# Neural-network predictions (not simulated directly)

ML-r²SCAN with HSE06 band edges run on LiHo3Ge2O8F2 (C2/c), Se on F's site (remark: further charges may be stable; 4f levels left out) finished: (+/0) CTL above the VBM = 2.60 eV
ML-r²SCAN run on K6Fe2B6H24Ru (Pbcm), at 300 K finished: κ_L (isotopically pure) = 0.97 W m⁻¹ K⁻¹
ML-r²SCAN+rVV10 run on amorphous 73.4TeO2·13.3La2O3·13.3Na2O (remark: a learned potential made the glass) finished: formation energy = -1.83 eV per atom
ML-r²SCAN+rVV10 run on amorphous Al0.5Si0.5O0.25N (remark: a learned potential made the glass) finished: modulus of elasticity = 226 GPa
ML-r²SCAN run on cubic Fe4HoTb (100) surface (F-43m, no. 216) finished: WF = 3.28 eV
ML-GGA-PBEsol run on rhombohedral WZr3 (01-15) surface (R-3m, no. 166) finished: surface energy σ = 1.83 J/m²
ML-HSE run on monoclinic F3GeIn (11-1) surface (P21, no. 4), from the bulk band edges finished: valence band maximum below the vacuum level = 5.60 eV
ML-r²SCAN+rVV10 with HSE06 band edges run on MgWO4(−111) covered by In(101) finished: φ_Bn = 0.46 eV